## CoMgIn₄ [P6₃/mmc]
ML-r2SCAN results
ρ(300 K): 33.9 μΩ cm

## CaNi(PO₄)(OH) [P2₁2₁2₁]
ML-r2SCAN+U and HSE06 results
static k value: 8.7

## GdRh₂Si₂(103) [I4/mmm]
ML-r2SCAN results
surface energy γ: 1.68 J m-2

## TaGe₂(100) [Pnma]
ML-r2SCAN results
work function: 4.68 eV